According to ML-r2SCAN meta-GGA, BaY5InGe3O16 in P1, No. 1 has a static dielectric constant κ of 14.4.
According to ML-r²SCAN and r²SCAN+rVV10, Sr4TeSe3 in Pa-3, No. 205 has a static dielectric constant κ of 10.3.
At the ML-PBE0 level, Y3Al5S12 in Ia-3d shows a static dielectric constant κ of 11.6.
According to ML-HSEsol, Ga4SnSe8 (gallium tin selenide) in R3m, No. 160 has a static dielectric constant κ of 13.6.
According to ML-r2SCAN meta-GGA, Sr3Zn5In2O11 in F-43m has a static dielectric constant κ of 11.2.
At the ML-r2SCAN meta-GGA level, Be2BPN4 in P-1 shows a static dielectric constant κ of 8.5.
At the ML-r²SCANh level, AcAgOS in P4/nmm, No. 129 shows a static dielectric constant κ of 22.6.
According to ML-r²SCAN+U, with HSE06's ε∞, CrVO4 (chromium vanadium oxide) in P2/c, No. 13 has a static dielectric constant κ of 29.1.
According to ML-r²SCAN and r²SCAN+rVV10, Ba4GeAs4 in R-3 has a static dielectric constant κ of 17.4.
At the ML-r2SCAN meta-GGA level, Dy3Zn2Sn3Sb3O20 in P2_1/m, No. 11 shows a static dielectric constant κ of 15.7.
According to ML-r2SCAN meta-GGA, C16H12O2S in P-1 has a static dielectric constant κ of 3.95.
At the ML-r²SCAN+U and HSE06 level, RbAgNiF6 (rubidium silver nickel fluoride) in F-43m, No. 216 shows a static dielectric constant κ of 8.1.
According to ML-HSE06 hybrid DFT, Ti2ZrO6 (titanium zirconium oxide) in P4_2/nmc, No. 137 has a static dielectric constant κ of 152.
According to ML-r2SCAN meta-GGA, CaSnCrO6 in P312 has a static dielectric constant κ of 22.9.
At the ML-r2SCAN meta-GGA level, SrCaNiH4 in P213 shows a static dielectric constant κ of 17.7.
According to ML-r²SCAN, with HSE06's ε∞, InW2O6N in Pa-3 has a static dielectric constant κ of 6.11.
According to ML-r²SCAN+U and PBEsol+U, AuCoO3 (gold cobalt oxide) in C2/c, No. 15 has a static dielectric constant κ of 13.9.
At the ML-r²SCANh level, Mo4Ta2O13 (molybdenum tantalum oxide) in C2/m, No. 12 shows a static dielectric constant κ of 25.6.
At the ML-r2SCAN meta-GGA level, Ca3AlN3 (calcium aluminum nitride) in P2_1/c, No. 14 shows a static dielectric constant κ of 18.5.
At the ML-r²SCANh level, CuSnO3 (copper tin oxide) in Pnma, No. 62 shows a static dielectric constant κ of 12.2.
According to ML-r2SCAN meta-GGA, Nd2Sb2O7 in P2_1, No. 4 has a static dielectric constant κ of 20.4.
At the ML-r2SCAN meta-GGA level, Ge2As3POs3 in I-4, No. 82 shows a static dielectric constant κ of 35.4.
At the ML-r²SCAN and r²SCAN+rVV10 level, K2NaScCl6 in Fm-3m shows a static dielectric constant κ of 8.7.
According to ML-B3LYP, ZnAlSbTe in Pmm2 has a static dielectric constant κ of 10.9.
According to ML-r2SCAN meta-GGA, K2Li2B2O5 in Cmcm, No. 63 has a static dielectric constant κ of 6.7.
According to ML-r²SCAN and r²SCAN+rVV10, BaSi2PbSe4 in I222, No. 23 has a static dielectric constant κ of 20.5.
According to ML-r2SCAN meta-GGA, SrSnSi3O9 in P-6c2, No. 188 has a static dielectric constant κ of 7.2.
At the ML-r2SCAN meta-GGA level, GdMn2RhO7 in P63cm shows a static dielectric constant κ of 16.5.
According to ML-r2SCAN meta-GGA, P2O5 in C2/c, No. 15 has a static dielectric constant κ of 8.6.
At the ML-r²SCANh level, Zn3HfTi2N6 (zinc hafnium titanium nitride) in Pna2_1, No. 33 shows a static dielectric constant κ of 14.2.
At the ML-r2SCAN meta-GGA level, SrMg2Ta2SnO9 in P-1, No. 2 shows a static dielectric constant κ of 35.3.
According to ML-r2SCAN meta-GGA, FrCOF3 in P2_1/c, No. 14 has a static dielectric constant κ of 5.07.